Machine-learning estimates, not calculations

Formula; Symmetry; System; Theory; Remark; Result
baddeleyite (ZrO2); -; one Li atom in an interstitial position directly beside Ga substituting for O; ML-HSE06; -; defect-pair binding energy for Ga_O(+1) + Li_i(+1) → Ga_O–Li_i(+2) 0.25 eV
wurtzite AlN; -; Ge substituting for Al adjacent to interstitial Co; surrogate HSE06; -; binding energy (positive if they attract) (Ge_Al(-1) + Co_i(-1) → Ge_Al–Co_i(-2)) 0.92 eV
Ga2O3; -; Ni in interstitial configuration with charge 0, β-phase; ML-HSE06; -; hopping barrier for long-range diffusion 0.31 eV
AlAs; F-43m; mobile interstitial W in charge state +1, zinc-blende; ML-r2SCAN; -; activation energy for migration 1.64 eV
rutile SnO2; -; F_i defect paired with an interstitial C atom at nearest-neighbour distance; ML-predicted HSE06; shallow levels aren't counted; ε(+3/+1) − E_V 2.02 eV
MoS2; -; H(i) with charge -1, bulk 2H; ML-estimated HSE06; -; rate-limiting migration barrier 0.66 eV
rhombohedral LiTaO3; -; vacancy-assisted As on O sites (with V_O) [+3]; estimated r2SCAN; -; migration barrier 2.38 eV
alpha-quartz SiO2; -; Y atom occupying a Si site beside Ge on the Si site; ML-estimated HSE06; shallow levels aren't counted; CBM-referenced depth of ε(+1/0) 6.81 eV
wurtzite BeO; -; C_O-Ca_Be complex; surrogate HSE06; -; complex binding energy, C_O(0) + Ca_Be(0) → C_O–Ca_Be(0) 1.03 eV
HfZrO4; Pc; 1NN complex of interstitial Li with one I atom in place of a host O atom, an ordered alloy; ML-HSE06; shallow levels aren't counted; transition level above valence band (0/-2) 5.24 eV
germanium; -; 1NN complex of one B atom in place of a host Ge atom with a single Cu interstitial; ML-predicted HSE06; -; binding energy when E_F lies at the conduction band's bottom 0.39 eV
cuprite Cu2O; -; interstitial Hf atom in the +3 charge state; ML-estimated r2SCAN; -; kinetic barrier to long-range diffusion 0.86 eV
4H-silicon carbide; P63mc; complex formed by a C interstitial and a vanadium dopant on a C site; ML-predicted HSE06 hybrid DFT; shallow levels aren't counted; E_CBM - E(0/-) 0.95 eV
ferroelectric orthorhombic HfO2; -; N at a site normally held by O adjacent to the Sc_Hf substitutional defect; surrogate HSE06; shallow levels aren't counted; +3/+2 level relative to the VBM 1.34 eV
zinc-blende GaSb; -; complex of an extra Na atom between lattice sites and Br on the Sb sublattice at nearest-neighbour separation; ML-estimated HSE06; -; association energy for Br_Sb(0) + Na_i(+1) → Br_Sb–Na_i(+1) 0.27 eV
θ-Al2O3; -; one I atom in place of a host O atom and Li at an interstitial site side by side; ML-estimated HSE06; shallow levels aren't counted; +2/0 charge-state transition energy above the VBM 5.31 eV
Si2N2O; -; Y in interstitial configuration [+1], orthorhombic; ML-estimated r2SCAN; -; migration enthalpy 0.92 eV
β-Si3N4; -; K_Si-Si_N pair; surrogate HSE06; shallow levels aren't counted; transition level above valence band (+3/+2) 0.88 eV
zinc-blende BAs; -; Ag on B's site next to S on As's site; estimated HSE06; -; binding energy for E_F pinned at the valence band's top 0.85 eV
SiGe, ordered as zinc blende (the real alloy is random); -; nearest-neighbour configuration of C at an interstitial site and interstitial H; ML-HSE06; -; binding energy in the neutral charge state 1.99 eV
InGaZnO4; P2/m; P_O-Zn_Ga complex, an ordered alloy; ML-predicted HSE06; -; defect-pair binding energy for P_O(+3) + Zn_Ga(-1) → P_O–Zn_Ga(+2) 2.07 eV
MgO; Fm-3m; Nb migration by the vacancy mechanism, rock-salt, on Mg's site, paired with a vacancy of Mg, charge +1; ML-predicted r2SCAN; -; long-range migration barrier 3.4 eV
CuAu-type InGaAs2; -; complex of boron at a gallium site and a copper atom at an interstitial site, an ordered alloy; ML-predicted HSE06; -; fixed-charge binding energy for B_Ga(0) + Cu_i(+1) → B_Ga–Cu_i(+1) 0.08 eV
wurtzite GaN; -; W substituting for Ga beside C replacing a N atom; ML-HSE06; -; binding energy for C_N(-1) + W_Ga(+1) → C_N–W_Ga(0) 1.04 eV
anatase TiO2; -; interstitial N next to a single N atom replacing O; ML-estimated HSE06; -; reaction energy gain for N_O(+5) + N_i(+3) → N_O–N_i(+8) -0.72 eV
litharge-type SnO; -; Mo in interstitial configuration in the +2 charge state; ML-predicted HSE06; -; long-range migration barrier 0.99 eV
diamond; -; complex of a single O interstitial and the Bi-on-C substitution at nearest-neighbour separation; ML-predicted HSE06; -; binding energy (positive if they attract) (Fermi level at the valence band's top) 0.85 eV
cubic CaF2; -; Mn_Ca-Na_Ca pair; estimated HSE06; -; complex binding energy with E_F at the conduction band's bottom -0.6 eV
zinc-blende InP; -; interstitial Ti atom with charge +3; surrogate r2SCAN; -; migration barrier 1.69 eV
silicon; -; P on the Si site paired with Sr in place of one Si atom; surrogate HSE06; -; E_B (neutral) 1.68 eV
YOF; -; S interstitial in the -2 charge state, rhombohedral; surrogate r2SCAN; -; diffusion barrier 1.56 eV
wurtzite ZnO; P63mc; 1NN complex of a single Li atom replacing Zn with interstitial F; ML-estimated HSE06; -; binding energy in the neutral charge state 1.51 eV